Neural-network predictions for materials that may not exist (not first-principles results).

SrPt4B4(100) surface (space group P42/n, tetragonal)
functional: ML-RPBE
*OH adsorption energy ΔE from RPBE: -1.15 eV

Ti8C4Bi (space group C2/m), (112) surface
functional: ML-r²SCAN
r2SCAN-calculated adsorption energy E_ads for CO: -3.46 eV

Sb4Se3S3(010) surface (space group Pmc21, orthorhombic)
functional: ML-RPBE
hydrogen adsorption energy calculated with the RPBE functional: 0.72 eV

MgGeO3 (space group R3c), (0001) surface
functional: ML-r²SCAN
r2SCAN-calculated adsorption energy E_ads for H2O: -1.30 eV

MoGa2O6 (space group P-31m), (10-12) surface
functional: ML-r²SCAN
E_ads(F) from r2SCAN: 1.04 eV

La3GaO6(110) surface (space group Cmc21, orthorhombic)
functional: ML-BEEF-vdW, on RPBE's structures
ΔE_ads of H* (DFT, BEEF-vdW): 0.79 eV

YMnNi2As2 (space group P-3m1), (11-20) surface
functional: ML-r²SCAN
r2SCAN-calculated adsorption energy E_ads for CO: -1.84 eV

Y5GeTe4(001) surface (space group I4/mmm, tetragonal)
functional: ML-RPBE
hydrogen adsorption energy calculated with the RPBE functional: 0.26 eV

HgZn2AlP4 (space group P-1), (011) surface
functional: an ML model of the study of adsorption in HSE06 (starting from r2SCAN's structures)
DFT-HSE06 adsorption energy of atomic nitrogen: 0.41 eV

HfCoH3(021) surface (space group Cmcm, orthorhombic)
functional: ML-RPBE
oxygen adsorption energy calculated with the RPBE functional: -0.92 eV

Ca5S7(31-1) surface (space group C2/m, monoclinic)
functional: ML-r²SCAN
E_ads(O) from r2SCAN: 1.08 eV

SrCuIn5(010) surface (space group Cmcm, orthorhombic)
functional: an ML model of the study of adsorption in HSE06 (starting from r2SCAN's structures)
DFT-HSE06 adsorption energy of atomic oxygen: 0.05 eV

La6Nb2Cu3SN5(100) surface (space group Amm2, orthorhombic)
functional: ML-RPBE
carbon adsorption energy calculated with the RPBE functional: 2.72 eV

RhAgIn2 (space group P4/mmm), (001) surface
functional: an ML model of the study of adsorption in HSE06 (starting from r2SCAN's structures)
E_ads of OH (HSE06): 0.15 eV

CuGeBMo3Rh2(102) surface (space group P4mm, tetragonal)
functional: ML-RPBE
oxygen adsorption energy calculated with the RPBE functional: -1.07 eV

Y2Co5Si4(010) surface (space group Fmmm, orthorhombic)
functional: ML-r²SCAN
E_ads(F) from r2SCAN: -2.60 eV

MnCrS3(100) surface (space group P21/m, monoclinic)
functional: ML-RPBE
carbon adsorption energy calculated with the RPBE functional: 3.88 eV

Na2ZnTiSe4(310) surface (space group I-42m, tetragonal)
functional: ML-RPBE
*H2O adsorption energy ΔE from RPBE: -0.59 eV

LiMg4Zn3Co4Ge6Ir3(210) surface (space group P-1, triclinic)
functional: ML-RPBE
*CO adsorption energy ΔE from RPBE: -1.85 eV

Pd2Rh3S6 (space group P6322), (11-20) surface
functional: ML-r²SCAN
E_ads(H) from r2SCAN: -0.43 eV

Mg5Ga(131) surface (space group Cmmm, orthorhombic)
functional: ML-RPBE
hydrogen adsorption energy calculated with the RPBE functional: -0.09 eV

HoPtIn(101) surface (space group Pnma, orthorhombic)
functional: an ML model of the study of adsorption in HSE06 (starting from r2SCAN's structures)
DFT-HSE06 adsorption energy of atomic hydrogen: -0.54 eV

Li3Ag6Sn5(011) surface (space group Immm, orthorhombic)
functional: ML-RPBE
oxygen adsorption energy calculated with the RPBE functional: 0.17 eV

Co2Ge(100) surface (space group Pnnm, orthorhombic)
functional: ML-RPBE
hydrogen adsorption energy calculated with the RPBE functional: -0.25 eV